Surrogate-model predictions for known or invented materials

formula  symmetry  case  theory  remark  ionization potential (IP) [eV]
RuGaAl  Fdd2  (010) surface, from the bulk band edges  ML-DFT (r2SCAN)  -  4.4
Ca$_{3}$Mn$_{6}$Ge$_{9}$N$_{20}$  P31m  (10-11) slab, from the bulk band edges  ML-hybrid DFT (HSE06)  -  5.0
strontium scandium tantalum oxide (Sr$_{4}$ScTaO$_{8}$)  Cmmm  (111) slab, from the bulk band edges  ML-hybrid DFT (HSE06)  -  4.8
potassium nickel cobalt oxide (KNi$_{2}$CoO$_{6}$)  P1  (2-11) slab, from the bulk band edges  ML-hybrid DFT (HSE06)  -  6.7
NaSbF$_{4}$  P2$_{1}$3  (100) slab, from the bulk band edges  ML-DFT (r2SCAN)  -  7.2
potassium vanadium oxide (KV$_{3}$O$_{8}$)  P2$_{1}$/m  (100) slab, from the bulk band edges  ML-hybrid DFT (HSE06)  -  7.4
calcium bismuth fluoride (CaBi$_{2}$F$_{8}$)  C2/m  (110) slab, from the bulk band edges  ML-DFT (r2SCAN)  -  7.4
KNaPrCrTe4Se4  Cm  (11-1) surface, from the bulk band edges  ML-r²SCAN+rVV10  4f levels left out  4.8
calcium scandium niobium oxide (Ca$_{2}$ScNbO$_{6}$)  C2/m  (10-1) slab, from the bulk band edges  ML-DFT (r2SCAN)  -  6.3
Bi$_{6}$Mo$_{2}$TeO$_{18}$  Pc  (010) slab, from the bulk band edges  ML-DFT (r2SCAN)  -  7.1
radium zinc tungsten oxide (Ra$_{2}$ZnWO$_{6}$)  I4/m  (100) slab, from the bulk band edges  ML-hybrid DFT (HSE06)  -  6.7
rubidium magnesium arsenide (RbMgAs)  P6$_{3}$/mmc  (0001) slab, from the bulk band edges  ML-DFT (r2SCAN)  -  1.7
zinc gold aluminum telluride (Zn$_{2}$AuAlTe$_{4}$)  Pmn2$_{1}$  (102) slab, from the bulk band edges  ML-hybrid DFT (HSE06)  -  5.4
ZrSn$_{3}$TeS$_{3}$O  Pmc2$_{1}$  (110) slab, from the bulk band edges  ML-r²SCAN+rVV10  -  5.0
potassium rubidium scandium oxide (K$_{8}$Rb$_{4}$Sc$_{6}$O$_{15}$)  Cm  (21-1) slab, from the bulk band edges  ML-hybrid DFT (HSE06)  -  3.9
Sr$_{5}$Cr$_{6}$NiRhO$_{24}$  P2$_{1}$/c  (100) slab, from the bulk band edges  ML-r²SCAN+U  -  5.9
ZnGe$_{2}$F$_{6}$  P2$_{1}$/c  (10-1) slab, from the bulk band edges  ML-hybrid DFT (HSE06)  -  8.0
CuMg2InSe4  Pmn21  (110) surface, from the bulk band edges  ML-DFT (r2SCAN)  -  5.4
scandium yttrium telluride (ScYTe$_{3}$)  Cmcm  (021) slab, from the bulk band edges  ML-r²SCAN+rVV10  -  5.3
chromium vanadium oxide (Cr$_{3}$VO$_{6}$)  R32  (01-18) slab, from the bulk band edges  ML-DFT (r2SCAN)  -  4.9
La$_{4}$LuBiV$_{6}$O$_{24}$  P4/n  (001) slab, from the bulk band edges  ML-DFT (r2SCAN)  -  7.2
KYCF$_{4}$  I-43m  (110) slab, from the bulk band edges  ML-DFT (r2SCAN)  -  5.5
gadolinium chromium oxide (GdCrO$_{3}$)  Pnma  (001) slab, from the bulk band edges  ML-DFT (r2SCAN)  -  5.1
mercury telluride (HgTe$_{3}$)  P-42$_{1}$m  (110) slab, from the bulk band edges  ML-hybrid DFT (HSE06)  -  5.1
sodium tin telluride (Na$_{2}$SnTe$_{3}$)  P-1  (110) slab, from the bulk band edges  ML-hybrid DFT (HSE06)  -  5.4
magnesium tantalum oxide (MgTa$_{2}$O$_{6}$)  Pbcn  (100) slab, from the bulk band edges  ML-hybrid DFT (HSE06)  -  6.6
Sr$_{6}$AlGa(BO$_{3}$)$_{6}$  R-3  (11-20) slab, from the bulk band edges  ML-DFT (r2SCAN)  -  4.2
cesium rubidium thallium bromide (Cs$_{2}$Rb$_{3}$TlBr$_{6}$)  C2/m  (110) slab, from the bulk band edges  ML-r²SCAN+rVV10  -  5.6
RaSi(PO$_{4}$)$_{2}$  C2/m  (001) slab, from the bulk band edges  ML-hybrid DFT (HSE06)  -  4.7
CuC6F5  P-62m  (20-21) surface, from the bulk band edges  ML-r²SCAN+rVV10  -  6.1
lithium copper telluride (Li$_{4}$Cu$_{2}$Te$_{3}$)  P-3m1  (0001) slab, from the bulk band edges  ML-DFT (r2SCAN)  -  3.4
ZnSiAs$_{2}$  I-42d  (110) slab, from the bulk band edges  ML-r²SCAN+rVV10  -  5.2